Surrogate-model predictions

compound & space group & case & theory & remark & result \\
\hline
anatase TiO2 & - & Cu–S defect pair (Cu_Ti–S_O) & surrogate HSE06 & shallow levels aren't counted & (+5/+7) CTL above the VBM 0.74 eV \\
o-HfO2 & Pca21 & Lu–Y defect pair (Lu_Hf–Y_Hf) & ML-predicted HSE06 & shallow levels aren't counted & (-2/0) CTL below the CBM 5.06 eV \\